Estimates from a network trained on simulations:

Mg₂Tm₂O₅ on InGaAs₂ / ML-r²SCAN with hybrid band edges (remark: a learned potential made the glass; this method failed a lab check; 4f levels left out) / conduction band offset (barrier for electrons): 2.55 eV
Ba3Rh7Zn2 (space group R-3m), neutral Zn vacancy, Zn-rich / ML-r2SCAN / E_form: 1.74 eV
Hf₂WOs₃ (space group Cmmm), (010)-oriented surface / ML-r2SCAN / ΔE_OH* (r2SCAN): -1.76 eV
BaZrS₃ (space group C2/m), (110)-oriented surface / ML-r²SCAN+rVV10 / IP: 5.46 eV